Estimated by a model fitted to DFT

compound; symmetry; case; method; result
tetragonal SrTiO3; I4/mcm; N-P pair (N_i–P_Ti); ML-HSE06; association energy ((P_Ti–N_i)⁺² from P_Ti⁺¹ + N_i⁺¹, > 0 is attractive) 0.47 eV
monoclinic HfO2; P21/c; Nb on Hf's site next to interstitial Cu; ML-predicted HSE06; association energy (neutral pair from neutral constituents, > 0 is attractive) 1.23 eV
HfZrO4; Pc; B on Zr's site next to La on Zr's site, an ordered alloy; ML-estimated HSE06; association energy (E_F at midgap, > 0 is attractive) 0.53 eV
zincblende GaSb; -; N-Li pair (N_i–Li_i); ML-estimated HSE06; association energy ((Li_i–N_i)⁰ from Li_i⁺¹ + N_i⁻¹, > 0 is attractive) 0.68 eV
hexagonal GeO2; -; Si-Sc pair (Si_Ge–Sc_Ge); ML-predicted HSE06; association energy ((Sc_Ge–Si_Ge)⁺¹ from Sc_Ge⁺¹ + Si_Ge⁰, > 0 is attractive) 0.39 eV
monoclinic ZrO2; P21/c; Cu on Zr's site next to Sr on Zr's site; ML-estimated HSE06; association energy ((Cu_Zr–Sr_Zr)⁻² from Cu_Zr⁻¹ + Sr_Zr⁻¹, > 0 is attractive) 1.34 eV
alpha-Ge; -; Sb-B pair (Sb_Ge–B_Ge); ML-estimated HSE06; association energy (E_F at the VBM, > 0 is attractive) 0.34 eV
zincblende CdTe; -; Te-Ag pair (Te_i–Ag_Cd); ML-estimated HSE06; association energy (neutral pair from neutral constituents, > 0 is attractive) 0.64 eV
zinc-blende SiGe; F-43m; N on Si's site next to P on Si's site, an ordered alloy; ML-predicted HSE06; association energy (neutral pair from neutral constituents, > 0 is attractive) 0.93 eV
4H-SiC; -; Na-F pair (Na_i–F_C); surrogate HSE06; association energy ((F_C–Na_i)⁺³ from F_C⁺² + Na_i⁺¹, > 0 is attractive) -0.34 eV
beta-Si3N4; P63/m; Sr on Si's site next to a vacancy of N; ML-HSE06; association energy ((Sr_Si–V_N)⁻³ from Sr_Si⁻² + V_N⁻¹, > 0 is attractive) 1.09 eV
InGaZnO4 (indium gallium zinc oxide); P2/m; Si-Ge pair (Si_Zn–Ge_In), an ordered alloy; ML-HSE06; association energy (E_F at the VBM, > 0 is attractive) -0.54 eV
cubic BAs; F-43m; Li on B's site next to Sr on B's site; estimated HSE06; association energy ((Li_B–Sr_B)⁻³ from Li_B⁻² + Sr_B⁻¹, > 0 is attractive) -0.43 eV
zinc-blende InP; F-43m; Ga on In's site next to a vacancy of P; surrogate HSE06; association energy (neutral pair from neutral constituents, > 0 is attractive) 0.19 eV
wurtzite AlN; P6_3mc; Br-Ag pair (Br_N–Ag_Al); ML-HSE06; association energy (E_F at the VBM, > 0 is attractive) 0.51 eV
alpha-Al2O3; R-3c; Fe-F pair (Fe_Al–F_O); estimated HSE06; association energy ((F_O–Fe_Al)⁺¹ from F_O⁺¹ + Fe_Al⁰, > 0 is attractive) 0.13 eV
diamond cubic Si; Fd-3m; interstitial Co next to interstitial N; surrogate HSE06; association energy ((Co_i–N_i)⁺¹ from Co_i⁺¹ + N_i⁰, > 0 is attractive) 0.89 eV
β-Ga2O3; -; Te-S pair (Te_O–S_O); ML-predicted HSE06; association energy ((S_O–Te_O)⁺² from S_O⁰ + Te_O⁺², > 0 is attractive) 0.87 eV
rocksalt MgO; -; vacancy-Te pair (V_O–Te_O); surrogate HSE06; association energy ((Te_O–V_O)⁺³ from Te_O⁺¹ + V_O⁺², > 0 is attractive) 0.57 eV
hexagonal La2O3; -; Hf-Hf pair (Hf_La–Hf_La); estimated HSE06; association energy ((Hf_La–Hf_La)⁺² from Hf_La⁺¹ + Hf_La⁺¹, > 0 is attractive) 0.28 eV
wurtzite GaN; P6_3mc; Mn-Mn pair (Mn_Ga–Mn_Ga); ML-predicted HSE06; association energy ((Mn_Ga–Mn_Ga)⁺² from Mn_Ga⁺¹ + Mn_Ga⁺¹, > 0 is attractive) 0.15 eV
wurtzite ZnO; P63mc; C on O's site next to P on Zn's site; ML-estimated HSE06; association energy ((C_O–P_Zn)⁰ from C_O⁻¹ + P_Zn⁺¹, > 0 is attractive) 2.03 eV
sinoite (Si2N2O); -; Zr-Mg pair (Zr_Si–Mg_Si); estimated HSE06; association energy (neutral pair from neutral constituents, > 0 is attractive) 0.8 eV
α-quartz SiO2; P3_221; Cr-Ge pair (Cr_i–Ge_Si); ML-estimated HSE06; association energy (neutral pair from neutral constituents, > 0 is attractive) 0.92 eV
cassiterite (SnO2); -; Y-C pair (Y_Sn–C_Sn); ML-HSE06; association energy (E_F at the CBM, > 0 is attractive) 0.79 eV
hafnon (HfSiO4); -; Al-Ag pair (Al_Si–Ag_Si); surrogate HSE06; association energy ((Ag_Si–Al_Si)⁺¹ from Ag_Si⁺¹ + Al_Si⁰, > 0 is attractive) 0.48 eV
ZnTe (zinc telluride); F-43m; K-Fe pair (K_i–Fe_i); ML-predicted HSE06; association energy (neutral pair from neutral constituents, > 0 is attractive) 0.17 eV
anatase (TiO2); -; Re-Ge pair (Re_Ti–Ge_Ti); ML-HSE06; association energy ((Ge_Ti–Re_Ti)⁺² from Ge_Ti⁰ + Re_Ti⁺², > 0 is attractive) 0.05 eV
zincblende GaAs; -; Li-Se pair (Li_i–Se_As); surrogate HSE06; association energy ((Se_As–Li_i)⁰ from Se_As⁺¹ + Li_i⁺¹ + 2 e⁻, > 0 is attractive) -0.12 eV
CuAu-I ordered In0.5Ga0.5As; -; Na-O pair (Na_i–O_As), an ordered alloy; ML-predicted HSE06; association energy ((O_As–Na_i)⁰ from O_As⁺¹ + Na_i⁺¹ + 2 e⁻, > 0 is attractive) 0.24 eV
zincblende ZnS; -; Cu-Hf pair (Cu_i–Hf_Zn); estimated HSE06; association energy ((Hf_Zn–Cu_i)⁺³ from Hf_Zn⁺² + Cu_i⁺¹, > 0 is attractive) -0.68 eV
cubic diamond (C); -; H-Sc pair (H_i–Sc_C); ML-HSE06; association energy ((Sc_C–H_i)⁻² from Sc_C⁻¹ + H_i⁻¹, > 0 is attractive) -0.76 eV